ML-HSE06 hybrid DFT gives Ba3MgRu2O9 in No. 164 a predicted band gap of 2.40 eV. ML-HSE06 hybrid DFT predicts that RuBrCl6 in No. 15 has a predicted band gap of 1.53 eV. ML-HSE06 hybrid DFT gives AgTa(NbO4)2 in C2/m a predicted band gap of 3.61 eV. ML-HSE06 hybrid DFT predicts that K4LiCu3F12 in No. 229 has a predicted band gap of 0.06 eV. ML-HSE06 hybrid DFT gives KMg9Ga19As28 in C2 a predicted band gap of 0.92 eV. ML-HSE06 hybrid DFT predicts that Sr2CrSi in No. 160 has a predicted band gap of 0.00 eV. ML-HSE06 hybrid DFT predicts that Ag2NiCl6 in No. 58 has a predicted band gap of 0.41 eV. ML-HSE06 hybrid DFT gives Sc3In3FeRh2 in P-31m a predicted band gap of 0.00 eV. ML-HSE06 hybrid DFT gives PbMgO in No. 129 a predicted band gap of 0.00 eV. ML-PBE0 gives LaZrTaS6 in P312 a predicted band gap of 2.39 eV. ML-HSE06 hybrid DFT gives Sc7BBr12 in No. 146 a predicted band gap of 0.48 eV. ML-HSE06 hybrid DFT predicts that LiSrBiSe3 in P4/nbm has a predicted band gap of 1.28 eV.